README: all listed values are machine-learned estimates of what the stated method would give and should not be cited as calculations or measurements. Some random noise has been added.

In the estimated r²SCAN description of lithium at an interstitial site at the interface between Cr3Ge and SiGe(100) (remark: an idealized interface), the best-site segregation energy is -0.9 eV.
Within estimated HSE06, the pair binding energy (energy cost of separating the pair) for neutral pair from neutral constituents for interstitial Pd next to interstitial vanadium in diamond cubic Si (Fd-3m) comes to 1.3 eV.
Property: film-substrate work of separation (including relaxation, with the impurity remaining on the surface where it is more stable); system: Cd(0001) bonded to tetragonal zirconia-type ZrO2(101) with a sheet density of 1.2e15 boron atoms per cm² in between (remark: not checked against measurements); estimated r²SCAN value: about 0.41 J/m2.
The estimated HSE06 number for the binding energy of the complex (neutral pair from neutral constituents, > 0 is attractive) of interstitial Cu next to interstitial Sc in rutile GeO2 (P42/mnm) is 0.43 eV.
For $\mathrm{Zn_{Sn}}$-$\mathrm{Sc_{i}}$ in rutile tin dioxide (P4$_{2}$/mnm), the complex binding energy for neutral pair from neutral constituents (positive if bound) expected from estimated HSE06 is about 5.6 eV.
Note on the defect in germanium made by adding the iron interstitial to a monovacancy with four Si substituted in its first shell (remark: all defects neutral): interstitial-to-cluster binding energy with estimated HSE06 is about 4.22 eV.
In estimated r²SCAN, the minimum segregation energy (interface minus semiconductor interior, at the most favourable site) associated with one niobium atom in an interstitial position at an interface site in the HfGe2/Si(110) stack (remark: an idealized interface) is -2.2 eV.
Density functional theory with estimated r²SCAN puts the work of separation (relaxed separated slabs minus the joined interface, per unit area, with the impurity on its preferred side) for TiAl(101) in contact with Al-terminated V2AlC(0001) across an interface containing fluorine at an areal density of 6.0 nm^-2 (remark: not checked against measurements) at 0.7 J/m2.
When Pd on Ge's site next to Ta on Ge's site in alpha-quartz GeO2 (P3121) is treated with estimated HSE06, the binding energy (positive if they attract) (between neutral defects) is about 4.2 eV.
Estimated HSE06 puts the pairing energy (neutral defects, energy cost of separating the pair) for the indium–rhenium complex (InSi–ReSi) in zinc blende SiGe (ordered alloy structure) at about 0.2 eV.
The binding energy (positive if they attract) (between neutral defects) that estimated HSE06 assigns to the sodium–sulfur complex (Na_{Hf}–S_{O}) in m-HfO₂ is 2.4 eV.
Note on the Ag(111)/La2SiO5(-101) junction incorporating 6.9e14 carbon atoms per square centimetre (remark: this method failed a lab check: a work of adhesion's change between two substrates): relaxed adhesion energy (work per area to split the interface, minimized over which surface keeps the impurity) with estimated r²SCAN+rVV10 is 0.4 J/m2.
Estimated pair binding energy (neutral defects, > 0 is attractive) for the Sc$_{La}$-Ag$_{i}$ associate in hexagonal La$_2$O$_3$ (estimated HSE06): 0.7 eV.
As for interstitial vanadium located at the Si(100)/Hf5Ge3 boundary (remark: an idealized interface), the segregation energy per atom (most stable interface position minus a position inside the semiconductor) with estimated r²SCAN comes out at -2.59 eV.
System: TiN(001) deposited over hydrogen at a coverage of 0.09 ML on HfSi(111) (remark: not checked against measurements); functional: estimated r²SCAN; film-substrate work of separation (including relaxation, with the impurity remaining on the surface where it is more stable): about 1.0 J/m2.
Turning to an interstitial vanadium atom paired with an interstitial H atom in tetragonal GeO<sub>2</sub>, the estimated HSE06 binding energy E<sub>b</sub> (neutral defects, isolated defects minus complex) amounts to 0.3 eV.
This section concerns interstitial Ti adjacent to interstitial Zr (Ti$_{\mathrm{i}}$–Zr$_{\mathrm{i}}$) in diamond cubic silicon, whose association energy (neutral pair from neutral constituents, energy cost of separating the pair) in estimated HSE06 is 1.1 eV.
In the estimated r²SCAN description of the Hf0.6Mg0.4O1.6/Si(100) interface with the manganese interstitial (remark: an idealized interface; a learned potential made the glass), the best-site segregation energy (interface minus semiconductor interior) is about 0.1 eV.
